ML-r2SCAN meta-GGA predicts that LaSr4Zn6 (P-6m2) has an elastic constant (C11) of 50 GPa.
ML-r2SCAN meta-GGA predicts that the Zn-Ga compound Zn₄Ga₃ (I4/mmm, #139) has an elastic constant (C11) of 93 GPa.
ML-r2SCAN meta-GGA gives Ho₃CuSiS₇ (P6₃, #173) an elastic constant (C11) of 136 GPa.
ML-r2SCAN+rVV10 predicts that the rhodium tin bismuth antimonide Rh₄SnBi₂Sb (I4/mmm, #139) has an elastic constant (C11) of 193 GPa.
ML-r2SCAN+rVV10 gives BaCu2TePtF14 (C2/m) an elastic constant (C11) of 79 GPa.
ML-r2SCAN meta-GGA gives Mn4Sb3Ir8Pt (Imm2) an elastic constant (C11) of 332 GPa.
ML-r2SCAN meta-GGA gives HfSc₂TiSn₂N (R3m, #160) an elastic constant (C11) of 190 GPa.
ML-r2SCAN meta-GGA gives the Ru-Ir-Zn compound RuIr₂Zn (P4/mmm, #123) an elastic constant (C11) of 499 GPa.
ML-r2SCAN meta-GGA gives the Mg-Hf-Pd compound MgHfPd₆ (P4/mmm, #123) an elastic constant (C11) of 214 GPa.
ML-r2SCAN+U predicts that PF₃ (P2/c, #13) has an elastic constant (C11) of 16 GPa.
ML-r2SCAN meta-GGA gives PbCoO₂(PO₄) (P2₁/c, #14) an elastic constant (C11) of 186 GPa.
ML-r2SCAN meta-GGA gives Sr2Rh(BO3)2Cl (Cmmm) an elastic constant (C11) of 171 GPa.